| crystal | functional | remark | energy per unit area required to separate the layers [J/m2] |
|---|---|---|---|
| bilayer Co2NiSe4 | ML-r²SCAN+rVV10 | this method failed a lab check | 0.525 |
| bilayer VAlTe3 | ML-r²SCAN+rVV10 | this method failed a lab check | 0.270 |
| bilayer MgGeTe3 | ML-r²SCAN+rVV10 | this method failed a lab check | 0.268 |
| two-layer FeC$_{2}$N$_{2}$Te$_{2}$ | ML-r²SCAN+rVV10 | this method failed a lab check | 0.250 |
| bilayer NiI2O8 | ML-r²SCAN+rVV10 | this method failed a lab check | 0.502 |
| two-layer SnGeS | ML-r²SCAN+rVV10 | this method failed a lab check | 0.346 |
| two-layer PtSe | ML-r²SCAN+rVV10 | this method failed a lab check | 0.582 |
| bilayer Pd2SbTe2 | ML-r²SCAN+rVV10 | this method failed a lab check | 0.591 |
| two-layer Cd$_{2}$In$_{2}$Se$_{5}$ | ML-r²SCAN+rVV10 | this method failed a lab check | 0.327 |
| two-layer NaTi$_{2}$O$_{4}$(OH) | ML-r²SCAN+rVV10 | this method failed a lab check | 0.502 |
| two-layer VCl$_{3}$ | ML-r²SCAN+rVV10 | this method failed a lab check | 0.199 |
| bilayer CuVP2Te6 | ML-r²SCAN+rVV10 | this method failed a lab check | 0.305 |